According to ML-r²SCAN, the (111) surface of lithium bismuth selenide LiBi$_{2}$Se$_{2}$ (space group P$\bar{4}$2$_{1}$m) has a surface formation energy of 0.2 J m-2.